1. Ga7Mn3Ir in P3m1: ML-r²SCAN smallest principal Drude plasma energy ħω_p 2.25 eV
2. C16H13Cl3N2O3S in P-1: ML-r²SCAN+rVV10 spacing of the two lowest CBs 0.05 eV
3. PtCuZrHf in F-43m: ML-r²SCAN interband ε2 at 1.25 eV 28.5
4. Rh3P11 in Cm: ML-r²SCAN max. energy harvesting FoM 0.40 GPa
5. CrHfTe2N2 in Pmmn: ML-r²SCAN+rVV10 reflectivity (633 nm) 37.2 %
6. MgCd7Sn3Hg3S14 in I-42m, (102) surface, from the bulk band edges: ML-HSE06 electron affinity 4.43 eV
7. CaTlB5O10 in P21/c: ML-r²SCAN effective hole mass for density of states calculations 11.1 m_e
8. InZr6Te2 in P-62m: ML-r²SCAN average sound velocity 2.61 km/s
9. MnOSe in Pna21: ML-r²SCAN+rVV10 cell volume per atom 15.7 Å³/atom
10. Mg5O4S in Immm: ML-r²SCAN phonon free energy at 50 K 66.0 meV/atom
11. Y6Ge2PS3 in C2/m: ML-r²SCAN+rVV10 Fermi-level DOS including spin-orbit effects 0.178 per eV per atom
12. MgSr2Te3 in Immm, T/K = 300: ML-r²SCAN+rVV10 percent 4-phonon contribution to τ⁻¹ of heat-carrying phonons 18.3
13. Al3FeSc in Pm-3m: ML-r²SCAN ferromagnetic stabilization energy relative to the lowest competing magnetic order -33 meV per magnetic atom
14. Sr2CO4 in Pnma: ML-r²SCAN theoretical density 4.27 g/cc
15. Hf2ThGe2 in I4/mmm: ML-r²SCAN reflectivity (450 nm) 47.2 %
16. B6AsN4 in P3: ML-r²SCAN root-mean-square Fermi velocity 6.56 ×10⁵ m/s